Approximate values from a learned model for real and hypothetical materials (not calculations).

Task: estimate the ML-r2SCAN+rVV10 result for Sb(0001) on CaCO3(10-14) (remark: this method failed a lab check).
Answer: ideal work of separation 0.26 J/m2

Q: What does ML-r2SCAN with HSE06 band edges give for a film of CaSi on 6H-SiC(000-1) (remark: this method failed a lab check)?
A: The electron barrier height is 2.17 eV.